ML-r²SCAN with HSE06 band edges predicts that Ni3Si on 4H-SiC(000-1) (remark: this method failed a lab check) has an electron barrier of 1.15 eV.
ML-HSE06 gives CaIrSb (space group F-43m) a predicted band gap of 0.00 eV.
ML-HSE06 gives BiSbAsTe₃SI (space group No. 160) a predicted band gap of 0.87 eV.
ML-r²SCAN predicts that the Ti₃AlC₂/AlGaN₂(101̄0) interface has an interface energy of -1.55 J/m².
an ML model of a dielectric-dependent hybrid with spin–orbit coupling predicts that the Ba₀.₅Ca₀.₅Hf₀.₂₅Sn₀.₇₅O₃–Sr₀.₅Pb₀.₅Hf₀.₇₅Ti₀.₂₅O₃ heterointerface, coherently strained to (001)-oriented PbZr₀.₇₅Ti₀.₂₅O₃ (remark: this method failed a lab check) has a hole barrier from the first layer into the second of -1.49 eV.
ML-r²SCAN gives a single Rh ↔ Ag site swap in La₂RhAg₂ (space group No. 12) (charge: 0) an energy to exchange two nearby atoms of 0.33 eV.
ML-r²SCAN gives Ti₂Be₂C₃ (space group No. 164) a phonon-limited resistivity at 300 K of 15.2 μΩ cm.
ML-r²SCAN predicts that Nb₅MgBiY (space group No. 25) has a shear modulus of 33.6 GPa.
ML-r²SCAN predicts that Al₄CoB₃Pt₁₄ (space group No. 1) has a shear modulus of 65 GPa.
ML-r²SCAN+rVV10 gives MgAl₁₀O₁₆ (space group No. 160) a predicted band gap of 5.57 eV.
ML-r²SCAN predicts that a neutral Se vacancy in Li₂LaInSe₄ (space group No. 121) (Se-rich conditions) has a formation energy of 2.48 eV.
ML-r²SCAN predicts that Li₄CrTaO₆ (space group No. 62) (remark: without LO-TO splitting) has a highest zone-center phonon of 789 cm⁻¹.
ML-r²SCAN gives CuAu-type NbIr(100) surface a work function of 4.22 eV.
ML-r²SCAN gives Zr5Ti2PtPbC4 (space group P2/m) a predicted band gap of 0.00 eV.
ML-r²SCAN gives Sr₆Zn₅Ga₁₀Sn₃ (space group No. 63) a plasma frequency of 2.70 eV.
ML-r²SCAN gives CuAu₅Zn₆(010) surface (space group No. 71) a work function of 4.75 eV.
ML-r²SCAN predicts that Cu2SnAu10Se8 (space group P-3m1) has a formation energy of -0.07 eV per atom.
ML-r²SCAN gives Nb3Os on GaAs(001) an interface energy of 0.83 J/m².
ML-r²SCAN predicts that a neutral C vacancy in NbAl2C3 (space group P-3m1) (C-rich) has a formation energy of -0.78 eV.
ML-r²SCAN+rVV10 gives CsYZnS₃ (space group No. 63) a hole mass of 1.01 m_e.
ML-r²SCAN gives amorphous Sn39In23Al20W18 oxide (remark: a learned potential made the glass) a static dielectric constant of 13.6.
ML-r²SCAN gives ZrTa5N6 (space group C2/m) a phonon-limited resistivity at 300 K of 28.2 μΩ cm.
ML-r²SCAN+rVV10 predicts that LiF(100) grown on monoclinic MoO₂(010) (remark: this method failed a lab check) has a work of separation of 0.35 J/m².
ML-r²SCAN with HSE06 band edges gives the Lu₅Si₃/CdS(0001) interface (remark: this method failed a lab check) an electron barrier of -0.38 eV.
ML-r²SCAN+rVV10 gives glassy In₂O₃-SnO₂-Ga₂O₃-Al₂O₃ (molar ratio 30.6:50.7:14.9:3.7) (remark: a learned potential made the glass) a density of 6.36 g/cm³.
ML-r²SCAN and r²SCAN+rVV10 gives SbOF (space group Pnma) an electronic permittivity of 3.87.
ML-HSE06 gives Mn₂Zn₃W₃F₂₂ (space group No. 14) an electronic permittivity of 2.32.
ML-r²SCAN with HSE06's shift gives glassy Ga₀.₉₇Hf₀.₀₃O₀.₄₇N₀.₇ (remark: a learned potential made the glass; this method failed a lab check) a predicted Tauc gap of 2.65 eV.
ML-r²SCAN with HSE06 band edges gives the PdAs₂/Si(111) interface (remark: this method failed a lab check) an electron barrier of 0.62 eV.
ML-HSE06 with spin–orbit coupling predicts that the Ga₀.₁₂₅Al₀.₈₇₅As–In₀.₅₆₂₅Ga₀.₄₃₇₅As₀.₀₆₂₅P₀.₉₃₇₅ heterointerface, coherently strained to (001)-oriented GaAs (remark: this method failed a lab check) has a hole barrier from the first layer into the second of -0.08 eV.
ML-HSE06 on a learned potential's paths predicts that interstitial Br diffusion in CsK₂Sn₂Br₇ (space group No. 2) (ion charge: -1, path: the easiest) has a migration barrier of 0.29 eV.
ML-r²SCAN gives Ba solute in Mo at 500 K a free energy of segregation to grain boundaries of -2.56 eV.